Predictions of a model fitted to DFT for real and hypothetical materials (not simulated directly)

| Crystal | Space group | System | Theory | Surface energy [J/m2] |
|---|---|---|---|---|
| TeO2F2 | Fmm2 | (011) facet | ML-r²SCAN+rVV10 | 0.32 |
| Sb4Y2S | R-3m | (10-11) surface | ML-r²SCAN+D4 | 0.56 |
| ScVO4 | P2/c | (010) surface | ML-r²SCAN+rVV10 | 0.83 |
| ScYN2 | R-3m | (0001) facet | ML-r²SCAN | 2.49 |
| SiBi8 | I4/mmm | (100) facet | ML-r²SCAN | 0.25 |
| ScMoRu2 | Fm-3m | (110) facet | ML-r²SCAN | 1.89 |
| Al2Pd3In2 | R3m | (11-20) surface | ML-r²SCAN | 1.12 |
| CaZn4Ge2 | P2/m | (101) facet | ML-r²SCAN | 0.71 |
| Pr12Ni6Zn | Im-3 | (100) facet | ML-r²SCAN | 0.95 |
| TmAlO3 | Pnma | (001) surface | ML-r²SCAN+U | 1.91 |
| Ca10Tl2Cd10Rh15Au3 | R-3m | (0001) facet | ML-r²SCAN+rVV10 | 1.11 |
| Rh5Hg2Pt | I4/mmm | (112) facet | ML-r²SCAN | 1.52 |